| Formula | Functional | Remark | Mean coordination of the cations |
|---|---|---|---|
| amorphous Si77Mo14B9 oxynitride with 50% N | ML-r2SCAN+rVV10 | a learned potential made the glass | 4.1 |
| a-Hf–Ta–Sr–O (16.4 at.% Hf, 11.8 at.% Ta, 4.6 at.% Sr and 67.1 at.% O) | ML-r2SCAN+rVV10 | a learned potential made the glass | 6.3 |
| a-Si–Mg–Y–B–O–N (25.1 at.% Si, 8.6 at.% Mg, 3.1 at.% Y, 2.3 at.% B, 48.7 at.% O and 12.2 at.% N) | ML-r2SCAN+rVV10 | a learned potential made the glass | 4.3 |
| amorphous Hf38Mg30Li16Al16 oxide | ML-r2SCAN+rVV10 | a learned potential made the glass | 5.2 |
| amorphous Si52B38Li10 oxide | ML-r2SCAN+rVV10 | a learned potential made the glass | 3.6 |
| amorphous Si64Sr30Ge6 oxide | ML-r2SCAN+rVV10 | a learned potential made the glass | 4.8 |
| a-Ti–Al–O (30.2 at.% Ti, 3.7 at.% Al and 66 at.% O) | ML-r2SCAN+rVV10 | a learned potential made the glass | 5.6 |
| a-Al–Ca–Zr–O (30.2 at.% Al, 5.6 at.% Ca, 4.4 at.% Zr and 59.8 at.% O) | ML-r2SCAN+rVV10 | a learned potential made the glass | 4.9 |
| a-Al–Ta–O (17.4 at.% Al, 16.1 at.% Ta and 66.4 at.% O) | ML-r2SCAN+rVV10 | a learned potential made the glass | 5.1 |
| a-Sc–Y–Al–O (26 at.% Sc, 9.2 at.% Y, 4.8 at.% Al and 60 at.% O) | ML-r2SCAN+rVV10 | a learned potential made the glass | 5.8 |
| amorphous Si49Mg35B8Ca8 oxynitride with 23% N | ML-r2SCAN+rVV10 | a learned potential made the glass | 4.3 |
| a-Ti–Zr–Ge–O (17.3 at.% Ti, 13.7 at.% Zr, 2.3 at.% Ge and 66.7 at.% O) | ML-r2SCAN+rVV10 | a learned potential made the glass | 6.0 |
| amorphous Si97Ca3 oxynitride with 25% N | ML-r2SCAN+rVV10 | a learned potential made the glass | 4.0 |
| a-Si–Ba–O–N (30.9 at.% Si, 10.3 at.% Ba, 32.4 at.% O and 26.5 at.% N) | ML-r2SCAN+rVV10 | a learned potential made the glass | 4.9 |
| amorphous Hf89Lu11 oxide | ML-r2SCAN+rVV10 | a learned potential made the glass | 6.4 |
| a-Si–Al–P–O (21.1 at.% Si, 12.3 at.% Al, 1.8 at.% P and 64.9 at.% O) | ML-r2SCAN+rVV10 | a learned potential made the glass | 4.1 |
| a-B–Ca–O–N (30.8 at.% B, 17.3 at.% Ca, 28.5 at.% O and 23.3 at.% N) | ML-r2SCAN+rVV10 | a learned potential made the glass | 4.1 |
| a-Hf–Zn–O–N (30.6 at.% Hf, 8.6 at.% Zn, 42.5 at.% O and 18.2 at.% N) | ML-r2SCAN+rVV10 | a learned potential made the glass | 5.7 |
| a-Mg–Si–O–N (23.9 at.% Mg, 21.2 at.% Si, 32.4 at.% O and 22.5 at.% N) | ML-r2SCAN+rVV10 | a learned potential made the glass | 4.4 |
| a-Al–Si–Na–O (29.2 at.% Al, 6.2 at.% Si, 5.7 at.% Na and 58.9 at.% O) | ML-r2SCAN+rVV10 | a learned potential made the glass | 4.5 |
| a-Si–Hf–O–N (34 at.% Si, 5.1 at.% Hf, 26.8 at.% O and 34.1 at.% N) | ML-r2SCAN+rVV10 | a learned potential made the glass | 4.2 |
| a-In–Hf–Mg–O (21 at.% In, 13 at.% Hf, 4.2 at.% Mg and 61.8 at.% O) | ML-r2SCAN+rVV10 | a learned potential made the glass | 5.8 |
| a-Hf–Pb–O (30.8 at.% Hf, 3.8 at.% Pb and 65.4 at.% O) | ML-r2SCAN+rVV10 | a learned potential made the glass | 6.3 |
| a-In–Ga–Sn–O (22.5 at.% In, 14.6 at.% Ga, 2.4 at.% Sn and 60.5 at.% O) | ML-r2SCAN+rVV10 | a learned potential made the glass | 5.3 |
| a-In–Ga–Ge–O (15.4 at.% In, 15.4 at.% Ga, 7.7 at.% Ge and 61.5 at.% O) | ML-r2SCAN+rVV10 | a learned potential made the glass | 5.0 |
| amorphous Al71Si18Ge11 oxide | ML-r2SCAN+rVV10 | a learned potential made the glass | 4.5 |
| a-La–K–Zr–O (25.5 at.% La, 9.8 at.% K, 7.2 at.% Zr and 57.5 at.% O) | ML-r2SCAN+rVV10 | a learned potential made the glass | 6.2 |
| a-Nb–Sc–O–N (26.5 at.% Nb, 6.6 at.% Sc, 48.1 at.% O and 18.7 at.% N) | ML-r2SCAN+rVV10 | a learned potential made the glass | 5.6 |
| a-Al–B–Zn–O (18.4 at.% Al, 14.6 at.% B, 8.8 at.% Zn and 58.2 at.% O) | ML-r2SCAN+rVV10 | a learned potential made the glass | 4.0 |
| amorphous Si80Se20 oxide | ML-r2SCAN+rVV10 | a learned potential made the glass | 4.0 |
| amorphous Se66Ge26Si4Hf4 oxide | ML-r2SCAN+rVV10 | a learned potential made the glass | 4.3 |
| a-Hf–Ta–O (31.8 at.% Hf, 1.3 at.% Ta and 66.9 at.% O) | ML-r2SCAN+rVV10 | a learned potential made the glass | 6.4 |